amorphous P₀.₇₅Ge₀.₂₅ was studied in ML-r2SCAN+rVV10 (remark: a learned potential made the glass), where its Young's modulus equals 44.8 GPa.
HfNb₄N₄ (P3m1) was studied in ML-r2SCAN, from the Fermi surface, where its mean plasma frequency equals 3.55 eV.
Within ML-r²SCAN, VGa₃C₃ (P6₃/mmc) is found to have a bulk modulus of 171 GPa.
A dilute Ag solute in Cu (Fm-3m) was studied in ML-r²SCAN, where its heat of solution from its element equals 0.61 eV.
A tin-for-indium substitution in In₂WO₆ (Pmn2₁) was studied in ML-HSE06 (remark: further charges may be stable), where its transition level above valence band (+1/0) equals 3.46 eV.
Fm-3m Cu(100) on Fm-3m Cu(100), fit 2 was studied in ML-r2SCAN+rVV10 (remark: this method failed a lab check), where its work of separation equals 3.50 J/m².
Sn(HF2)F3 (C2/c) was studied in ML-r2SCAN+rVV10, where its mean electron effective mass equals 0.72 m_e.
Within ML-HSE06, FrGaBr₄ (Pnma) is found to have an electronic permittivity of 2.87.